# Properties predicted by machine learning for known or invented materials (not calculations)

At the ML-r2SCAN with HSE06 band edges level, Hg in an interstitial position in Mg2GeS4 [Pnma] (in the growth limit that most favours this defect) (remark: further charges may be stable) shows a formation energy ΔE_f with the Fermi level at the center of the bandgap of 2.2 eV.
According to ML-r2SCAN with HSE06 band edges, interstitial O in Na2O [Pn-3m] (in the growth that favours it most) (remark: further charges may be stable) has a formation energy ΔE_f with the Fermi level at the center of the bandgap of 1.1 eV.